Neural-network predictions for possibly hypothetical materials (not first-principles results):

Sr4Sn11WO16 (P1) / ML-HSE06 / ε∞: 5.76
LiSnO4 (Cm) / ML-r²SCAN / estimated bandgap energy: 0.81 eV